| formula | symmetry | system | theory | remark | result |
|---|---|---|---|---|---|
| C2/c SrGeO3(11-1) on Fm-3m SrS(100), fit 2 | - | - | ML-r²SCAN+rVV10 | this method failed a lab check | ideal work of separation 0.58 J m⁻² |
| NaDyP7O9F21 | P-1 | - | ML-r²SCAN and r²SCAN+rVV10 | - | static relative permittivity 3.99 |
| LaO2 | P4bm | - | ML-r²SCAN+rVV10 | - | effective mass (holes) 2.34 m0 |
| amorphous Si83Co17 oxide | - | - | ML-r²SCAN+rVV10 | a learned potential made the glass | density 2.51 g/cm^3 |
| SbAsOSeS(102) slab | No. 4 | - | ML-r²SCAN | - | E_surf 0.18 J m⁻² |
| K0.5Na0.5Ta0.5Sb0.5O3–KSb0.5Ta0.5O3 heterointerface, (001) orientation, at the in-plane lattice constant of SrTiO3 | - | - | an ML model of a dielectric-dependent hybrid + SOC | this method failed a lab check | conduction-band edge of KTa0.5Sb0.5O3 above that of K0.5Na0.5Ta0.5Sb0.5O3 -0.02 eV |
| Lu6Ni6Pt3Rh4I2O33 | No. 2 | - | ML-r²SCAN+U | without LO-TO splitting | top zone-centre optical mode 715 cm⁻¹ |
| (C4H10N2)(C6H6O2) | No. 2 | - | ML-r²SCAN+rVV10 | - | electron effective mass 4.5 m0 |
| melt-quenched amorphous Sc16.5Si16.2Y2.2Al1.8O63.2 | - | - | ML-r²SCAN | a learned potential made the glass | predicted band gap (tail states included) 4.31 eV |
| melt-quenched amorphous AsS (atomic ratio As:S = 44:56) | - | - | ML-r²SCAN+D3 | a learned potential made the glass | predicted gap without tail states 2.04 eV |
| Co2Zn5 | P63/mmc | (0001) surface | ML-RPBE | - | DFT-RPBE adsorption energy E_ads of N 0.70 eV |
| CrFe2(0001) slab | No. 164 | - | ML-GGA-PBEsol | - | E_surf 3.14 J m⁻² |
| P63/mmc Tb(0001) on Pnma Sb2S3(101) | - | - | ML-r²SCAN+rVV10 | this method failed a lab check | ideal work of separation 3.35 J m⁻² |
| SrLaY3Ga6Ge2 | C2 | - | ML-r²SCAN | - | enthalpy of formation -0.76 eV per atom |
| TiCrNi4Te4S4 | Cm | - | ML-r²SCAN | - | predicted bandgap energy 0.00 eV |
| HfZrTa | C2/m | - | ML-r²SCAN | - | predicted bandgap energy 0.00 eV |